Estimates, from a fitted model

Typical ML-estimated bandgap of Li2HfHg3TeO9: 2.29 electronvolts
The ML-estimated band-gap energy of NbAu3Se4 is usually quoted as 1.50 eV.